Surrogate-model predictions

Compound	Functional	Remark	Work of separation [J m-2]
Nb5Si3(100) deposited on VB(111)	estimated r²SCAN+rVV10	-	4.46
Th2N2Te(103) deposited on SnF3(110)	estimated r²SCAN+rVV10	-	1.18
Fd-3m LaMg2(111) on P63/mmc Zr(10-10)	estimated r²SCAN+rVV10	-	2.5
BaAgSb(10-12) deposited on ZnF2(100)	estimated r²SCAN+rVV10	-	0.93
Fm-3m Co2FeAl(110) on Pnnm RuAs2(010)	estimated r²SCAN+rVV10	this method failed a lab check: work of separation	2.97
NdPt2(110) deposited on CuAlS2(110)	estimated r²SCAN+rVV10	this method failed a lab check: work of separation	1.77
Pnma CaSnO3(010) on F-43m SiGe(110)	estimated r²SCAN+rVV10	-	2.45
ZnTe(110) deposited on SiSe2(010)	estimated r²SCAN+rVV10	-	0.17
LiPb(10-11) deposited on Bi2O2Se(101)	estimated r²SCAN+rVV10	this method failed a lab check: work of separation	1.27
Bi2Ru2O7(111) deposited on LaH2(111)	estimated r²SCAN+rVV10	-	4.1
Mo2N(101) deposited on InGaO3(0001)	estimated r²SCAN+rVV10	this method failed a lab check: work of separation	2.55
K2PtCl4(111) deposited on NaTmS2(10-14)	estimated r²SCAN+rVV10	-	0.34
Mg3Sb2(10-11) deposited on TaVO5(100)	estimated r²SCAN+rVV10	-	0.66
Pt3Si(110) deposited on BaAg5(10-10)	estimated r²SCAN+rVV10	-	2.38
body-centered cubic W(110) deposited on NbBO4(110)	estimated r²SCAN+rVV10	this method failed a lab check: work of separation	2.53
P2/c InTaO4(110) on P21/m HfS3(001)	estimated r²SCAN+rVV10	-	0.36